Surrogate-model predictions

formula	symmetry	system	theory	migration barrier [eV]
WS2	P63/mmc	vanadium migration by the interstitial mechanism, bulk 2H, charge +2	surrogate r²SCAN	1.5
ZnTe	-	H hopping between interstitial positions, 1- charge state	ML-predicted r²SCAN	0.93
GaSb	-	vanadium hopping between interstitial positions, 2+ charge state	ML-predicted HSE	1.27
θ-Al2O3	-	vacancy-mediated Cl diffusion on the O sublattice, 1- charge state	ML-r²SCAN	4.67
Si	-	Al hopping between interstitial positions, neutral charge state	ML-estimated r²SCAN	1.31